Estimated by a model fitted to DFT

Q: What does ML-predicted r2SCAN+rVV10 give for the trigonal SrMg₂Sb₂(101̄1)/anosovite-type Ta₃N₅(001) interface?
A: The work of separation per unit area is 1.23 J/m².

Q: What does ML-predicted r2SCAN+rVV10 give for the monoclinic TaAs₂(101̄)/β-Co(111) interface?
A: The work of separation per unit area is 2.52 J/m².

Q: What does ML-predicted r2SCAN+rVV10 give for the body-centered cubic Li(110)/tetragonal AgAlS₂(101) interface (remark: this method failed a lab check: work of separation)?
A: The work of separation per unit area is 1.49 J/m².

Q: What does ML-predicted r2SCAN+rVV10 give for the B1 LuN(100)/monoclinic MgWO₄(110) interface?
A: The work of separation per unit area is 1.01 J/m².

Q: What does ML-predicted r2SCAN+rVV10 give for P213 CoSi(111) on Fm-3m PtSn2(111)?
A: The work of separation per unit area is 2.15 J/m².

Q: What does ML-predicted r2SCAN+rVV10 give for Fm-3m Pt(111) on Fd-3m Bi2Ru2O7(100)?
A: The work of separation per unit area is 1.72 J/m².

Q: What does ML-predicted r2SCAN+rVV10 give for Fd-3m TiW(110) [bcc (110)] on Fm-3m Co2MnAl(110)?
A: The work of separation per unit area is 4.69 J/m².

Task: estimate the ML-predicted r2SCAN+rVV10 result for the monoclinic BiO₂(100)/orthorhombic BiNbO₄(010) interface.
Answer: work of separation per unit area 1.79 J/m²

Q: What does ML-predicted r2SCAN+rVV10 give for R-3m SrCN2(01-12) on Pnma CaZrO3(010)?
A: The work of separation per unit area is 1.24 J/m².

Task: estimate the ML-predicted r2SCAN+rVV10 result for Cmcm NiB(010) on I4/mcm W2B(101).
Answer: work of separation per unit area 4.26 J/m²

Q: What does ML-predicted r2SCAN+rVV10 give for the orthorhombic Pt₂Ge₃(100)/orthorhombic IrSi(010) interface?
A: The work of separation per unit area is 3.42 J/m².

Q: What does ML-predicted r2SCAN+rVV10 give for the antifluorite K₂S(111)/cubic PbSe(100) interface?
A: The work of separation per unit area is 0.35 J/m².

Q: What does ML-predicted r2SCAN+rVV10 give for the monoclinic MoTe₂(001)/rhombohedral LiPb(112̄0) interface?
A: The work of separation per unit area is 0.49 J/m².

Task: estimate the ML-predicted r2SCAN+rVV10 result for the cubic CoAl(100)/tetragonal BaWO₄(001) interface (remark: this method failed a lab check: work of separation).
Answer: work of separation per unit area 1.62 J/m²

Q: What does ML-predicted r2SCAN+rVV10 give for the AlB2-type ThNi₂(101̄0)/orthorhombic GeSe(100) interface (remark: this method failed a lab check: work of separation)?
A: The work of separation per unit area is 2.47 J/m².

Q: What does ML-predicted r2SCAN+rVV10 give for the fcc Cu(110)/B1 LaBi(100) interface?
A: The work of separation per unit area is 1.63 J/m².

Task: estimate the ML-predicted r2SCAN+rVV10 result for the cubic V₃Sb(100)/tetragonal WB(001) interface.
Answer: work of separation per unit area 4.13 J/m²

Task: estimate the ML-predicted r2SCAN+rVV10 result for the face-centered cubic Rh(111)/CrSi2-type NbGe₂(0001) interface.
Answer: work of separation per unit area 4.54 J/m²

Task: estimate the ML-predicted r2SCAN+rVV10 result for the orthorhombic Ni₂Si(101)/orthorhombic PdGe(111) interface.
Answer: work of separation per unit area 2.77 J/m²

Q: What does ML-predicted r2SCAN+rVV10 give for Fm-3m CoSi2(111) on P63/mmc Ti3Al(0001)?
A: The work of separation per unit area is 3.93 J/m².

Q: What does ML-predicted r2SCAN+rVV10 give for the cubic YH₂(110)/cubic YIr₂(110) interface?
A: The work of separation per unit area is 3.09 J/m².

Task: estimate the ML-predicted r2SCAN+rVV10 result for the hexagonal NbB₂(0001)/hexagonal Pt₂Si₃(0001) interface.
Answer: work of separation per unit area 4.39 J/m²

Q: What does ML-predicted r2SCAN+rVV10 give for Pbcn Rh2S3(100) on I4/mmm Ba2ZrO4(001)?
A: The work of separation per unit area is 0.97 J/m².

Task: estimate the ML-predicted r2SCAN+rVV10 result for the orthorhombic Sr₂Si(100)/orthorhombic AlGaN₂(010) [wurtzite (10-10)] interface.
Answer: work of separation per unit area 1.58 J/m²